Surrogate-model predictions for known or invented materials (not first-principles results)

When Cu2PdSnF8 (space group P-1, #2) is calculated with ML-r2SCAN meta-GGA (remark: without LO-TO splitting), the maximum zone-center phonon frequency (no LO-TO splitting) is 563 cm⁻¹.

We ran ML-r2SCAN meta-GGA on the (001) facet of Sr3Sc2S5Te (space group P4/mmm, #123) (from the bulk band edges) and found that its ionization potential (IP) is 5.70 eV.

When a V2C (010)/BaMg2As2 (0001) stack, fit 2 is calculated with ML-r²SCAN+rVV10 with HSE06 band edges (remark: this method failed a lab check), the n-type SBH is 0.20 eV.

We ran ML-r²SCAN+rVV10 with HSE06 band edges on monolayer SnS in contact with TaN (110) (remark: this method failed a lab check) and found that its n-type SBH is 1.06 eV.

When the LiTaO3 (11−20) (lithium niobate type)–Zn (0001) interface is calculated with ML-r²SCAN+rVV10 with HSE06 band edges, the n-type SBH is 0.77 eV.

We ran ML-r2SCAN meta-GGA on Ba5OS4 (space group R-3m) and found that its static k value is 19.7.

We ran ML-r2SCAN meta-GGA on the (110) facet of Zr4MnIn2Ga (space group Pmmm, #47) and found that its vacuum work function is 4.01 eV.

We ran ML-HSE06 hybrid DFT on SnGe4Al2 (space group P-31m, #162) and found that its estimated bandgap energy is 0.29 eV.

When HgBe8O9 (space group R-3m, #166) is calculated with ML-r²SCAN+U, the formation energy from the elements is -2.62 eV atom⁻¹.

We ran ML-r²SCAN+rVV10 on amorphous In45Se51Te4 (remark: a learned potential made the glass) and found that its ρ is 5.75 g/cm3.

We ran ML-r2SCAN meta-GGA on largely disordered CaPt on amorphous ZrO2 (remark: a learned potential made the glass) and found that its unrelaxed Wad is 3.61 J m-2.

When Ag3AuIn3O8 (space group P-1) is calculated with ML-r2SCAN meta-GGA, the hole effective mass mh* is 2.57 m0.